Values estimated by a neural network for real and hypothetical materials (not first-principles results).

Task: estimate the ML-r2SCAN+rVV10 with HSE06 band edges result for the NaBiO3 (0001) [R-3]/BiO2 (100) [C2/c] heterojunction.
Answer: valence band offset (NaBiO3 relative to BiO2) -1.04 eV

Q: What does ML-r2SCAN+rVV10 with HSE06 band edges give for I-4 Cu2ZnGeTe4(001) on Cmce Ba2PdF6(100)?
A: The valence band offset (Cu2ZnGeTe4 relative to Ba2PdF6) is 2.78 eV.

Task: estimate the ML-r2SCAN+rVV10 with HSE06 band edges result for the Ba3MgNb2O9 (0001) [P-3m1]/MgB9N (0001) [R-3m] heterojunction.
Answer: valence band offset (Ba3MgNb2O9 relative to MgB9N) -2.70 eV

Task: estimate the ML-r2SCAN+rVV10 with HSE06 band edges result for the KMgF3 (100) [Pm-3m]/Li2O (111) [Fm-3m] heterojunction.
Answer: valence band offset (KMgF3 relative to Li2O) -3.84 eV